Machine-learning estimates, not calculations

## monoclinic HfO2, Nb on Hf's site next to Se on O's site
ML-estimated HSE06 results
remark: shallow levels aren't counted
transition level above valence band (+5/+3): 0.96 eV